# Properties predicted by machine learning for materials that may not exist

ML-DFT-r2SCAN run on tetragonal ordered Mg0.5Zn2.5Zr2 [P4/mmm, tetragonal] finished: K0 = 98 GPa
ML-DFT-r2SCAN run on orthorhombic RuV2Ge6 [C222, orthorhombic] finished: shear modulus = 110 GPa